Values estimated by a neural network for known or invented materials (not simulated directly)

When La2Tb4O8(O2) (P21/c) is calculated with ML-DFT (r2SCAN), the formation energy per atom is -3.60 eV/atom. We ran ML-r2SCAN+rVV10 with HSE06 band edges on a trigonal TiTe₂(0001) contact to cubic GaN(100) (remark: this method failed a lab check) and found that its n-type Schottky barrier height is 0.63 eV. We ran ML-r2SCAN+rVV10 with HSE06 band edges on a tetragonal CuInSe₂(101)/pyrochlore Lu₂Sn₂O₇(110) stack, lattice match 2 and found that its valence band offset ΔEv (positive if lower in Lu₂Sn₂O₇) is 2.45 eV. We ran ML-DFT (r2SCAN) on Mg₂Ni₂In (P4/mbm) and found that its electrical resistivity at 300 K is 12.8 μΩ·cm. We ran ML-DFT (r2SCAN) on a-In₀.₉₆Nb₀.₀₄O₁.₅₄ (remark: a learned potential made the glass) and found that its zero-frequency dielectric constant is 16.9. When Te migration by the interstitial mechanism in Zr2RhTe6 (C2/m) (path: the easiest) is calculated with ML-r2SCAN+rVV10 on a learned potential's paths, the E_mig is 0.42 eV. We ran ML-DFT (r2SCAN) on amorphous S68Mg32 oxide (remark: a learned potential made the glass) and found that its estimated electronic gap counting tail states is 4.30 eV. When As₃P₃PdRu₂ (I4̄m2) is calculated with ML-r2SCAN+rVV10, the B0 is 162 GPa.